Estimated by a model fitted to DFT

Formula	Space group	System	Theory	E_bind (positive means attraction) for neutral defects [eV]
Hf1 O2	Pca2₁, no. 29	defect pair of the hafnium self-interstitial and lutetium on the hafnium site	ML-predicted HSE06	4.63
CaF2	Fm-3m	Cd on Ca's site next to interstitial Li	surrogate HSE06	1.51